# ML estimates for possibly hypothetical materials (not first-principles results)

| Formula | Space group | Functional | Remark | Result |
|---|---|---|---|---|
| SnIr2RuO8 | Cmmm | ML-r²SCAN+U | - | Poisson's ratio σ 0.320 |
| CaLa14FeO16 | Pmmm | ML-r²SCAN+U | - | elastic constant C66 60.3 GPa |
| BiScIn2O6 | R3 | ML-r²SCAN shifted to the HSE06 gap + SOC | - | refractive index at 589 nm 2.32 |
| LaNd18Te21 | P-62m | ML-r²SCAN+rVV10 | 4f moments left out | magnetic moment 0.000 Bohr magnetons per atom |